Q: What does ML-DFT (r2SCAN) give for the (001) surface of MoCr3Rh4 (I4/mmm)?
A: The surface energy γ is 2.48 J/m².

Q: What does ML-r2SCAN+rVV10 give for Pbam Ru5Si3(110) on C2/c Bi2Ti4O11(100) (remark: this method failed a lab check)?
A: The work of separation (WoS) is 1.37 J/m².

Q: What does ML-r2SCAN with hybrid band edges give for the Tm₀.₅B₀.₅O₀.₃₃N₀.₇₈/4H-SiC interface (remark: a learned potential made the glass; this method failed a lab check; 4f levels left out)?
A: The conduction-edge offset (insulator minus the semiconductor) is 0.45 eV.

Task: estimate the ML-hybrid DFT (HSE06) result for orthorhombic Y₄In₅PdPt (Pmm2).
Answer: predicted energy gap 0.00 eV

Task: estimate the ML-DFT (r2SCAN) result for NbO(PO4) (C2/c).
Answer: enthalpy of formation -2.66 eV/atom

Q: What does ML-r2SCAN+rVV10 give for Fm-3m PbS(100) on Pnma Sb2Se3(101) (remark: this method failed a lab check)?
A: The work of separation (WoS) is 0.29 J/m².

Q: What does ML-DFT (r2SCAN) give for orthorhombic Mn₂RhS₄ (Pbam)?
A: The plasma frequency ω_p is 1.57 eV.

Task: estimate the ML-DFT (r2SCAN) result for Er4SiTe3 (Cmmm) (remark: 4f levels left out).
Answer: predicted energy gap 0.00 eV

Q: What does ML-HSE06 with spin–orbit coupling give for the junction between InₓGa₁₋ₓAs (x = 0.5) and AlₓGa₁₋ₓAs (x = 0.1875), (001) orientation, at the in-plane lattice constant of GaAs (remark: this method failed a lab check)?
A: The valence band offset ΔE_v (positive if lower in the second layer) is 0.29 eV.

Task: estimate the ML-r2SCAN+rVV10 result for α-SnWO₄(010) on an orthorhombic K₂S₃(110) substrate, lattice match 2 (remark: this method failed a lab check).
Answer: work of separation (WoS) 0.38 J/m²

Q: What does ML-DFT (r2SCAN) give for trigonal In₂Sb₇Ru₂Pt₇ (P3̄m1)?
A: The ρ(300 K) is 43.4 uOhm cm.

Q: What does ML-r2SCAN+U give for orthorhombic Na₂ZnGeO₄ (Cmm2) (remark: without LO-TO splitting)?
A: The highest-frequency Γ mode without LO–TO splitting is 780 1/cm.